amorphous SiO2–HfO2 dielectric stack incorporating a layer of B–Mg–O with cation fractions of 75% B and 25% Mg
functional: ML-r2SCAN
remark: a learned potential made the glass; this method failed a lab check; the HfO2 is largely crystalline
threshold shift: -0.269 V

amorphous SiO2–HfO2 dielectric stack incorporating a layer of Ga–Lu–O with cation fractions of 50% Ga and 50% Lu
functional: ML-r2SCAN
remark: a learned potential made the glass; this method failed a lab check; the HfO2 is largely crystalline
threshold shift: -0.078 V

amorphous SiO2–HfO2 dielectric stack incorporating a layer of Ce–Nb–O with cation fractions of 50% Ce and 50% Nb
functional: ML-r2SCAN
remark: a learned potential made the glass; this method failed a lab check; the HfO2 is largely crystalline
threshold shift: -0.437 V

amorphous SiO2/HfO2 with an oxide layer of 75% Ca and 25% Dy
functional: ML-r2SCAN
remark: a learned potential made the glass; this method failed a lab check; the HfO2 is largely crystalline
threshold shift: -0.770 V

amorphous SiO2–HfO2 dielectric stack incorporating a layer of P–La–O with cation fractions of 50% P and 50% La
functional: ML-r2SCAN
remark: a learned potential made the glass; this method failed a lab check; the HfO2 is largely crystalline
threshold shift: -0.494 V

amorphous SiO2/HfO2 with an oxide layer of Ce
functional: ML-r2SCAN
remark: a learned potential made the glass; this method failed a lab check; the HfO2 is largely crystalline
threshold shift: -0.486 V

amorphous SiO2–HfO2 dielectric stack incorporating a layer of Ta–Ac–O with cation fractions of 75% Ta and 25% Ac
functional: ML-r2SCAN
remark: a learned potential made the glass; this method failed a lab check; the HfO2 is largely crystalline
threshold shift: -0.271 V

amorphous SiO2/HfO2 stack with an oxide layer whose cations are 50% cerium and 50% sodium at a combined areal density of 10.9×10¹⁴ cm⁻²
functional: ML-r2SCAN
remark: a learned potential made the glass; this method failed a lab check; the HfO2 is largely crystalline
threshold shift: -0.973 V

amorphous SiO2–HfO2 dielectric stack incorporating a layer of W–Th–O with cation fractions of 75% W and 25% Th
functional: ML-r2SCAN
remark: a learned potential made the glass; this method failed a lab check; the HfO2 is largely crystalline
threshold shift: -0.235 V

amorphous SiO2–HfO2 dielectric stack incorporating a layer of Ga–Sc–O with cation fractions of 75% Ga and 25% Sc
functional: ML-r2SCAN
remark: a learned potential made the glass; this method failed a lab check; the HfO2 is largely crystalline
threshold shift: 0.048 V

amorphous SiO2–HfO2 dielectric stack incorporating a layer of Ba–Ta–O with cation fractions of 50% Ba and 50% Ta
functional: ML-r2SCAN
remark: a learned potential made the glass; this method failed a lab check; the HfO2 is largely crystalline
threshold shift: -0.784 V

amorphous SiO2/HfO2 with an oxide layer of 50% Eu and 50% V
functional: ML-r2SCAN
remark: a learned potential made the glass; this method failed a lab check; the HfO2 is largely crystalline
threshold shift: -0.274 V